The (100) surface of LaRh2Sb2 (P4/nmm) was studied in an ML model of the study of adsorption in HSE06+D4 (starting from r2SCAN's structures), where its E_ads(H) from HSE06+D4 equals -0.60 eV.

C2/m CuNbO3(110) on P-3m1 TiS2(0001), fit 2 was studied in ML-r2SCAN+rVV10 with HSE06 band edges, where its valence band discontinuity ΔEv (positive if higher in CuNbO3) equals -0.76 eV.

Sr3Ta2VO9 (P-3m1) was studied in ML-HSE06 hybrid DFT, where its electronic contribution to the dielectric constant equals 5.34.

Ni3B2O6(1 1 1) (I4/mmm) (from the bulk band edges) was studied in ML-r2SCAN meta-GGA, where its IP equals 6.01 eV.

a Lu3Mo/a-HfSiO4 gate stack was studied in ML-r2SCAN meta-GGA (remark: a learned potential made the glass), where its unrelaxed W_sep equals 3.02 J/m2.

Within ML-r2SCAN+rVV10, RbI2F5(1 1 2) (P-1) is found to have a surface energy per unit area of 0.19 J/m2.

Within ML-r2SCAN meta-GGA, Mg18Ti8In12GaCuN32(0 0 1) (P1) (from the bulk band edges) is found to have an IP of 3.79 eV.

Li incorporated on the Mg sublattice (LiMg) in Mg2PN3 (Cmc21) was studied in ML-r2SCAN with HSE06 band edges (remark: further charges may be stable), where its (0/-) thermodynamic transition level above the valence band edge equals 0.73 eV.

hexagonal AuSn(10-10)/cubic gallium phosphide (111)B, fit 2 was studied in ML-r2SCAN+rVV10 with HSE06 band edges (remark: this method failed a lab check), where its Schottky barrier height for electrons equals 1.49 eV.

Within ML-r2SCAN meta-GGA, Ba2ZnRuO6 (P3m1) is found to have a plasma energy ħω_p of 0.88 eV.

Within ML-r2SCAN+rVV10, Zr0.83Al0.17O1.915 glass (remark: a learned potential made the glass) is found to have a Young's modulus (Y) of 142 GPa.

Within ML-r2SCAN meta-GGA, Ca2Cr6Cd3InAgTe16 (I-42m) is found to have a bulk modulus B of 45.8 GPa.

BaHfSe3 (Pna21) was studied in ML-HSE06 hybrid DFT, where its estimated Eg equals 1.28 eV.

Y2MgGa3 (Pmm2) was studied in ML-r2SCAN meta-GGA, where its G equals 53 GPa.

InGeS (R-3m) was studied in ML-r2SCAN+rVV10, where its average electron effective mass equals 0.097 m0.

the silver(100)–ML α-In2Se3 (tetrahedral indium down) interface was studied in ML-r2SCAN+rVV10 with HSE06 band edges (remark: this method failed a lab check), where its Schottky barrier height for electrons equals 0.12 eV.

Within ML-r2SCAN meta-GGA, CdZnOSe (Pca21) is found to have a mh* of 0.92 m0.

amorphous Al68Si22Sc10 oxide was studied in ML-HSE06 hybrid DFT (remark: a learned potential made the glass), where its estimated band gap Eg including band-tail states equals 5.52 eV.

Within ML-r2SCAN meta-GGA, the Ba_Pt + Pt_Ba antisite pair in Ba3Pt7Al2 (R-3m) (charge: 0) is found to have a formation energy of a close antisite pair of 4.11 eV.

Within ML-r2SCAN meta-GGA, the Al_As + As_Al antisite pair in AlAs3O9 (Cc) (charge: 0) is found to have a formation energy of a close antisite pair of 1.92 eV.

Within ML-HSE06 + SOC, the Ga0.5625In0.4375As–In0.375Al0.625As0.8125Sb0.1875 heterointerface on InP(110) (remark: this method failed a lab check) is found to have a conduction band discontinuity ΔEc (positive if higher in In0.375Al0.625As0.8125Sb0.1875) of 0.72 eV.

N incorporated on the P sublattice (NP) in CdP2 (P43212) (at the allowed chemical potentials that minimize its formation energy) was studied in ML-r2SCAN with HSE06 band edges (remark: further charges may be stable), where its E_form (EF at midgap) equals 1.74 eV.

Within ML-r2SCAN meta-GGA, Sc3Mn3In3GaSn (I4/mmm) is found to have an estimated Eg of 0.00 eV.

Within ML-r2SCAN+rVV10 with HSE06 band edges, cubic magnesium silicide (111) with a hexagonal aluminum nitride (11-20) overlayer is found to have a valence band discontinuity ΔEv (positive if higher in AlN) of -2.92 eV.